Estimated by a model fitted to DFT

With surrogate r2SCAN, we obtain for vacancy-mediated C_Ni (V_Ni partner) in NiSi2 (fluorite-type) an activation energy for migration of 2.8 eV.

Calculations on the Cl_C-N_C pair in 3C-SiC [F-43m] with ML-HSE06 yield a binding energy of the +4 complex of -1.35 eV.

Calculations on S substituting Te and migrating via a Te vacancy [0] in zinc-blende CdTe with ML-estimated r2SCAN yield a migration barrier of 1.59 eV.

With surrogate HSE06, we obtain for the nearest-neighbour configuration of the Si_C substitutional defect and Ga occupying one C site in cubic diamond (C) (remark: shallow levels aren't counted) a transition level for 0/-1 relative to the VBM of 2.72 eV.

With surrogate HSE06, we obtain for Cu occupying one Si site next to the B_Si substitutional defect in low quartz (SiO2) (remark: shallow levels aren't counted) a +1/0 thermodynamic level below the CBM of 7.61 eV.

Calculations on Be on Zn's site next to In on Zn's site in wurtzite ZnO [P63mc] with ML-estimated HSE06 yield a binding energy, neutral complex from neutral partners of 0.09 eV.

With ML-estimated HSE06, we obtain for the 1NN complex of a single Mo atom replacing Si with substitutional O on the N site in sinoite (Si2N2O) a binding energy (positive if they attract) (Mo_Si(0) + O_N(-1) → Mo_Si–O_N(-1)) of 2.17 eV.

With ML-estimated HSE06, we obtain for one Co atom in an interstitial position directly beside a single Si interstitial in diamond cubic Si [Fd-3m] (remark: shallow levels aren't counted) a transition level below conduction band (+1/0) of 0.58 eV.

With ML-r2SCAN, we obtain for the C_P–V_P complex carrying total charge -2 in zinc-blende InP a long-range migration barrier of 2.16 eV.

With ML-estimated r2SCAN, we obtain for the S_O-V_O pair carrying total charge -2 in ZrSiO4 (zircon-type) an energy barrier for diffusion (excluding formation) of 4.21 eV.

With ML-estimated HSE06, we obtain for Ca on Si's site next to Si on N's site in beta-Si3N4 a binding energy (positive if they attract) (Ca_Si(+1) + Si_N(+2) → Ca_Si–Si_N(+3)) of 6.42 eV.

With ML-estimated HSE06, we obtain for sulfur migration by the vacancy mechanism in Sc2O3 [Ia-3] (bixbyite, on O's site, paired with a vacancy of O, charge +2) an activation energy for migration of 2.03 eV.

Calculations on Fe_int with charge +3 in WSe2 (bulk 2H) with estimated r2SCAN yield an activation energy for migration of 1.05 eV.

With estimated HSE06, we obtain for the nearest-neighbour configuration of a single Hf atom replacing Mo and one Cu atom in place of a host Mo atom in 2H-MoS2 a pair binding energy at total charge -1 of 0.73 eV.

With ML-estimated HSE06, we obtain for a nearest-neighbor pair of zirconium substituting for magnesium and calcium substituting for magnesium in rock-salt MgO (remark: shallow levels aren't counted) a +2/+1 level, VBM-referenced of 4.68 eV.

With estimated r2SCAN, we obtain for the +1 state of mobile interstitial I in CaF2 (fluorite-type) a migration barrier of 1.14 eV.